Estimates for ideal, clean interfaces

Calculations on I41/amd Sn(100) on P-3m1 MgBr2(0001) with ML-predicted r2SCAN+rVV10 (remark: this method failed a lab check: work of separation) yield an interface separation energy of 0.25 J m-2.
Calculations on P-3m1 Co2AlSi2 (0001)/R-3m Bi2Te3 (0001) with ML-predicted r2SCAN+rVV10 (remark: this method failed a lab check: work of separation) yield an interface separation energy of 0.45 J m-2.
With ML-predicted r2SCAN+rVV10, we obtain for P-31m Ta2N (0001)/P63/mmc Ti (0001) an interface separation energy of 5.81 J m-2.
With ML-predicted r2SCAN+rVV10, we obtain for Fdd2 Ag2O3(010) on P-31m PbSb2O6(11-20) an interface separation energy of 1.82 J m-2.
With ML-predicted r2SCAN+rVV10, we obtain for Im-3 IrP3 (100)/Cmc21 Rb2Se3 (010) an interface separation energy of 0.6 J m-2.
Calculations on Pnma CuSbS2(001) on Pnma GeSe(100) with ML-predicted r2SCAN+rVV10 yield an interface separation energy of 0.38 J m-2.
With ML-predicted r2SCAN+rVV10, we obtain for Im-3m Ta (110)/F-43m GaAs (110) (remark: this method failed a lab check: work of separation) an interface separation energy of 2.62 J m-2.
With ML-predicted r2SCAN+rVV10, we obtain for P-3m1 BaMg2Sb2 (0001)/P3221 SiO2 (10-10) an interface separation energy of 1.96 J m-2.
Calculations on K (110) in contact with YVO4 (110) with ML-predicted r2SCAN+rVV10 (remark: this method failed a lab check: a work of adhesion's change between two substrates) yield a work of interfacial separation per unit area of 0.71 J m-2.
Calculations on Im-3m Nb (110)/Im-3m Na (100) with ML-predicted r2SCAN+rVV10 yield an interface separation energy of 1.03 J m-2.
Calculations on R-3m KHoS2 (0001)/I4/mmm Ba2ZnN2 (101) with ML-predicted r2SCAN+rVV10 yield an interface separation energy of 1.06 J m-2.
With ML-predicted r2SCAN+rVV10, we obtain for Fm-3m PbTe (111)/R-3m CaGa2As2 (11-20) an interface separation energy of 0.71 J m-2.
Calculations on Pm-3n Nb3Au (111)/P-3m1 Ti2O (0001) with ML-predicted r2SCAN+rVV10 yield an interface separation energy of 4.22 J m-2.
Calculations on Fm-3m Cu (110)/P42/ncm AuI (001) with ML-predicted r2SCAN+rVV10 (remark: this method failed a lab check: work of separation) yield an interface separation energy of 0.78 J m-2.
Calculations on P-3m1 Ni2In3(10-10) on P-1 Ca2V2O7(001) with ML-predicted r2SCAN+rVV10 (remark: this method failed a lab check: work of separation) yield an interface separation energy of 1 J m-2.
Calculations on P31c Si3N4(10-10) on Ia-3 Pr2O3(110) with ML-predicted r2SCAN+rVV10 yield an interface separation energy of 2.46 J m-2.